Machine-learning estimates, not calculations

| Formula | Theory | Remark | Result |
|---|---|---|---|
| TaNi2(001) (I4/mmm) grown on PbTe(100) (Fm-3m) | ML-r²SCAN+rVV10 | this method failed a lab check: work of separation | work of interfacial separation 2.18 J/m2 |
| Rh(111) (Fm-3m) grown on Ta3N5(001) (Cmcm) | ML-r²SCAN+rVV10 | this method failed a lab check: work of separation | work of interfacial separation 2.48 J/m2 |
| Pd(111) (Fm-3m) grown on B6O(0001) (R-3m) | ML-r²SCAN+rVV10 | this method failed a lab check: work of separation | work of interfacial separation 4.32 J/m2 |
| Rh(110) (Fm-3m) grown on CuGaSe2(110) (I-42d) | ML-r²SCAN+rVV10 | this method failed a lab check: work of separation | work of interfacial separation 2.6 J/m2 |
| Ru5Si3(110) (Pbam) grown on PbTe(110) (Fm-3m) | ML-r²SCAN+rVV10 | this method failed a lab check: work of separation | work of interfacial separation 1.92 J/m2 |
| ScSb(100) (Fm-3m) grown on YbPd(111) (Pm-3m) | ML-r²SCAN+rVV10 | - | work of interfacial separation 1.96 J/m2 |
| Zr5Ge3(0001) (P63/mcm) grown on TiAl(110) (P4/mmm) | ML-r²SCAN+rVV10 | - | work of interfacial separation 2.87 J/m2 |
| PdS2(001) (Pbca) grown on ZnGeP2(100) (I-42d) | ML-r²SCAN+rVV10 | - | work of interfacial separation 0.35 J/m2 |
| Cu(111) (Fm-3m) grown on Mo3Ga(111) (Pm-3n) | ML-r²SCAN+rVV10 | - | work of interfacial separation 3.5 J/m2 |
| NdCd(110) (Pm-3m) grown on AgInSe2(101) (I-42d) | ML-r²SCAN+rVV10 | this method failed a lab check: work of separation | work of interfacial separation 1.62 J/m2 |
| I4/mcm Ta5Ge3(110) on R-3c Al2O3(01-12) | ML-r²SCAN+rVV10 | this method failed a lab check: work of separation | work of interfacial separation 1.88 J/m2 |
| Ac(111) (Fm-3m) grown on Cs2P3(001) (Fmmm) | ML-r²SCAN+rVV10 | this method failed a lab check: work of separation | work of interfacial separation 0.19 J/m2 |
| RbDyO2(0001) (R-3m) grown on Cu2O(111) (Pn-3m) | ML-r²SCAN+rVV10 | - | work of interfacial separation 0.6 J/m2 |
| Fm-3m Mg2Sn(110) on F-43m Li2AgSb(100) | ML-r²SCAN+rVV10 | - | work of interfacial separation 1.04 J/m2 |
| P63/mmc MoSe2(0001) on Fm-3m PbS(100) | ML-r²SCAN+rVV10 | - | work of interfacial separation 0.39 J/m2 |
| Im-3m Cr(111) on Fd-3m C(111) | ML-r²SCAN+rVV10 | this method failed a lab check: work of separation | work of interfacial separation 4.99 J/m2 |
| Fm-3m ThN(100) on Pnnm CaBr2(100) | ML-r²SCAN+rVV10 | this method failed a lab check: work of separation | work of interfacial separation 0.46 J/m2 |
| TmIn3(111) (Pm-3m) grown on NiSb(10-10) (P63/mmc) | ML-r²SCAN+rVV10 | - | work of interfacial separation 1.44 J/m2 |
| AcH2(110) (Fm-3m) grown on Cu2CdGeTe4(001) (I-42m) | ML-r²SCAN+rVV10 | this method failed a lab check: work of separation | work of interfacial separation 1.59 J/m2 |
| C2/m Ni3Sn4(001) on Pnnm CuSe2(001) | ML-r²SCAN+rVV10 | - | work of interfacial separation 1.37 J/m2 |
| Ba2PbO4(110) (I4/mmm) grown on CsBr(110) (Pm-3m) | ML-r²SCAN+rVV10 | - | work of interfacial separation 0.42 J/m2 |
| Co(0001) on TaN-ended Ta2N(11−21) (ε-Fe2N structure) | ML-r²SCAN+rVV10 | this method has passed no lab check, and failed one on pairs that react | work of separation (WoS) 4.34 J/m2 |
| Fd-3m ZrMo2(111) on Fm-3m BaSe(100) | ML-r²SCAN+rVV10 | this method failed a lab check: work of separation | work of interfacial separation 1.57 J/m2 |
| CuPd(110)–Ca-terminated CaTiO3(010) interface | ML-r²SCAN+rVV10 | this method failed a lab check: a work of adhesion's change between two substrates | work of separation (WoS) 1.09 J/m2 |
| Ta(110) (Im-3m) grown on LaPt2(110) (Fd-3m) | ML-r²SCAN+rVV10 | - | work of interfacial separation 3.89 J/m2 |
| Ho(10-11) (P63/mmc) grown on TiSi(001) (Pnma) | ML-r²SCAN+rVV10 | - | work of interfacial separation 2.94 J/m2 |
| P4/mmm MnGa(001) on R-3m KLaS2(10-14) | ML-r²SCAN+rVV10 | this method failed a lab check: work of separation | work of interfacial separation 0.97 J/m2 |
| F-43m CdTe(110) on Cmce KO(110) | ML-r²SCAN+rVV10 | - | work of interfacial separation 0.83 J/m2 |
| Pnma GdGaO3(100) on P21/m PbTi3O7(100) | ML-r²SCAN+rVV10 | - | work of interfacial separation 1.68 J/m2 |
| P213 PtAl(110) on Fm-3m HfO2(110) | ML-r²SCAN+rVV10 | this method failed a lab check: work of separation | work of interfacial separation 2.46 J/m2 |
| Co(100) (Fm-3m) grown on Pb(110) (Fm-3m) | ML-r²SCAN+rVV10 | - | work of interfacial separation 2.33 J/m2 |
| I4/mcm Ta2Ni(101) on I4/mmm In(101) | ML-r²SCAN+rVV10 | - | work of interfacial separation 3 J/m2 |